Output of a DFT surrogate for known or invented materials (not simulated directly):

ML-r2SCAN with HSE06 band edges run on cubic Lu2O3, Zr incorporated on the Lu sublattice (remark: further charges may be stable) finished: (0/+1) CTL above the VBM = 4.7 eV
ML-DFT-HSE06 run on PbTiO3 (P4mm), Bi on Pb's site (remark: further charges may be stable) finished: (0/+1) CTL above the VBM = 2.8 eV
ML-r2SCAN+rVV10 with HSE06 band edges run on PbS (Fm-3m, No. 225), Y incorporated on the Pb sublattice (remark: further charges may be stable) finished: (0/+1) CTL above the VBM = 0.8 eV
ML-DFT-HSE06 run on Ca6Sb2AsP (P2_1/c, No. 14), I incorporated on the Sb sublattice (remark: further charges may be stable) finished: (0/+1) CTL above the VBM = 1.7 eV